Estimates for ideal, clean interfaces

ML-r²SCAN+rVV10 predicts that a PtTe(0001) (R-3m)/Ag(111) (Fm-3m) junction has an ideal work of separation of 1.16 J m-2. ML-r²SCAN+rVV10 gives a Ni3B(010) (Pnma)/SiO2(101) (I-42d) junction (remark: this method failed a lab check: work of separation) an ideal work of separation of 2.28 J m-2. ML-r²SCAN+rVV10 predicts that a Ta3Al2C(100) (P4132)/RbCl(100) (Fm-3m) junction (remark: this method failed a lab check: work of separation) has an ideal work of separation of 0.57 J m-2. ML-r²SCAN+rVV10 predicts that FeSi-type RhSi(001) with a CoAl(110) overlayer (remark: this method has passed no lab check, and failed one on pairs that react) has an ideal work of separation of 3.45 J m-2.